ML estimates:

C5H5AgFN3O3 (P21212) | ML-r2SCAN+rVV10 | electron density-of-states effective mass 7 m0
Al2Te2S (Imm2) | ML-r2SCAN+rVV10 | electron density-of-states effective mass 0.6 m0
C12F18Br4 (P4bm) | ML-r2SCAN+rVV10 | electron density-of-states effective mass 5 m0
Cs2PdS (Fm-3m) | ML-r2SCAN+rVV10 | electron density-of-states effective mass 1.4 m0
ZnAlBS4 (I-4) | ML-DFT (r2SCAN) | electron density-of-states effective mass 0.6 m0
CuFeBiS4 (Imma) | ML-DFT (r2SCAN) | electron density-of-states effective mass 2.0 m0
K2TcOCl5 (Pnma) | ML-r2SCAN+rVV10 | electron density-of-states effective mass 9 m0
C12H21FO3 (P-1) | ML-r2SCAN+rVV10 | electron density-of-states effective mass 8 m0
SiNP (P1) | ML-r2SCAN+rVV10 | electron density-of-states effective mass 1.1 m0
BaSrGa4I16 (P-31m) | ML-r2SCAN+rVV10 | electron density-of-states effective mass 0.9 m0
LiNbSe2 (P-1) | ML-DFT (r2SCAN) | electron density-of-states effective mass 2.1 m0
Sr2AuReO6 (P21/c) | ML-DFT (r2SCAN) | electron density-of-states effective mass 3 m0